{"formula": "Ti₅CoSb₂ (titanium cobalt antimonide)", "sg": "I4/mcm, tetragonal", "case": "(100) surface plane", "xc": "ML-r2SCAN", "surface energy γ [J m-2]": 1.2}
{"formula": "(0001)-oriented BaTa₂As₂O₉ surface", "sg": "R3̄m, rhombohedral", "xc": "ML-r2SCAN", "surface energy γ [J m-2]": 0.3}
{"formula": "(120)-oriented Ag₂Mg₂InNb₃O₁₂ surface", "sg": "Cc, monoclinic", "xc": "ML-r2SCAN", "surface energy γ [J m-2]": 1.1}
{"formula": "LiLa₄Se₈ (lithium lanthanum selenide)", "sg": "R3̄m, rhombohedral", "case": "(101̄7) surface plane", "xc": "ML-r2SCAN", "surface energy γ [J m-2]": 0.3}